Rough figures, taken from calculations and perturbed at random

- ordered Hf0.5Zr0.5O2 [Pc, monoclinic], Si_Hf-Si_Hf complex, atomically ordered alloy: approximate DFT-HSE06 (remark: the host may rearrange around Si_Hf–Si_Hf(+2)) pairing energy (isolated defects minus complex) for (Si_Hf-Si_Hf)²⁺ formed from Si_Hf⁺ + Si_Hf⁺ 0.78 eV